Properties predicted by machine learning for known or invented materials (not simulated directly)

| compound | space group | theory | K0 [GPa] |
|---|---|---|---|
| Cd3Sm4Si2O3 | R-3m | ML-DFT (r2SCAN) | 90 |